Machine-learning estimates, not calculations

1. zinc-blende SiC, carbon–germanium defect pair (C_Si–Ge_Si): ML-hybrid DFT (HSE06) binding energy of the complex (isolated defects minus complex) for Fermi energy at the conduction band edge 0.02 eV